A fitted model's guesses for possibly hypothetical materials.

We ran ML-r²SCAN on Nd3PoO6Cl3 (space group P63/m, No. 176) and found that its modulus of elasticity in tension is 118 GPa.
When Hf12TaIn3 (space group P4/mmm, No. 123) is calculated with ML-r²SCAN, the modulus of elasticity in tension is 143 GPa.
When La4Rh7Pd6 (space group Im-3m, No. 229) is calculated with ML-r²SCAN, the modulus of elasticity in tension is 116 GPa.
When Ni6IrGe (space group R-3m) is calculated with ML-r²SCAN, the modulus of elasticity in tension is 221 GPa.
When Ni2YSbO6 (space group P1) is calculated with ML-r2SCAN+U, the modulus of elasticity in tension is 201 GPa.
When Ga4IrPt4 (space group C2/m, No. 12) is calculated with ML-r²SCAN, the modulus of elasticity in tension is 159 GPa.
When Ag3Au3SeS2 (space group R3m, No. 160) is calculated with ML-r²SCAN, the modulus of elasticity in tension is 20 GPa.
We ran ML-r2SCAN+rVV10 on Y4Sb2Te (space group I4/mmm, No. 139) and found that its modulus of elasticity in tension is 86 GPa.